Ge(001) contacted by Ru2Si
functional: ML-DFT (r2SCAN)
interfacial energy: 0.80 J m-2

2L-Zr5As2Te4
functional: ML-r²SCAN+rVV10
remark: this method failed a lab check
separation work: 0.382 J m-2

Pd (palladium), Hf at infinite dilution
functional: ML-DFT (r2SCAN)
heat of solution with respect to the pure elemental solute: -3.78 eV

Sr(BH4)2 (strontium borohydride) [Pbcn]
functional: ML-DFT (r2SCAN)
formation energy per atom: -0.41 eV per atom

amorphous tantalum zirconium hafnium oxide (Zr/(Ta+Zr+Hf) = 0.19, Hf/(Ta+Zr+Hf) = 0.15)
functional: ML-r²SCAN+rVV10
remark: a learned potential made the glass
energy of formation: -3.23 eV per atom

CuInO2(01-12) (R-3m) covered by TiB2(10-12) (P6/mmm)
functional: ML-r²SCAN+rVV10
remark: this method failed a lab check
interface separation energy: 2.93 J m-2

AgInO2(01-12) (R-3m) covered by TiO2(110) (P4_2/mnm)
functional: ML-r²SCAN+rVV10
remark: this method failed a lab check
interface separation energy: 0.87 J m-2

InGaP2(112) (P-4m2) [zincblende (110)] covered by TaNi2(110) (I4/mmm)
functional: ML-r²SCAN+rVV10
remark: this method failed a lab check
interface separation energy: 2.64 J m-2

intermetallic Li2PtCd(131) surface [Cmmm]
functional: ML-DFT (r2SCAN)
WF: 3.56 eV

intermetallic La9Sm6Zn5In15 [Pm]
functional: ML-DFT (r2SCAN)
modulus of rigidity (G): 33.3 GPa

MgO7P2W [Pmm2]
functional: ML-hybrid DFT (HSE06)
predicted band gap: 2.39 eV

Ta5Si3 (pentatantalum trisilicide) [P6_3/mcm], neutral missing Si atom (v(Si)), Si-rich conditions
functional: ML-DFT (r2SCAN)
formation energy: 3.11 eV

PtPd2Te2 [Ibam]
functional: ML-DFT (r2SCAN)
modulus of rigidity (G): 29.6 GPa

CoTeO3 [Pnma]
functional: ML-DFT (r2SCAN)
effective mass of electrons: 4.2 mₑ

K2Cu3S2F [R-3m], substitutional Tm impurity at the K site
functional: ML-hybrid DFT (HSE06)
remark: further charges may be stable; 4f levels left out
trap level E_t − E_v (+1/0): 1.92 eV

lanthanum copper indium germanide (La2Cu4InGe3) [P-4m2]
functional: ML-DFT (r2SCAN)
formation energy per atom: -0.53 eV per atom